According to ML-r²SCAN+rVV10, an Ir (001)/4H-type SiC (11−20) stack (remark: this method failed a lab check) has a work of separation of 4.23 J m-2.

According to ML-r²SCAN+rVV10, TiN(001) on Y2SiO5(−111) (X2 oxyorthosilicate structure) (remark: this method failed a lab check) has a work of separation of 1.16 J m-2.

At the ML-r²SCAN+rVV10 level, Au(001) on Al-ended Ti2AlN(0001) (211 MAX structure) (remark: this method failed a lab check) shows a work of separation of 3.33 J m-2.

According to ML-r²SCAN+rVV10, a Co (0001)/Ti5Si3 (10−10) stack (remark: this method failed a lab check) has a work of separation of 4.23 J m-2.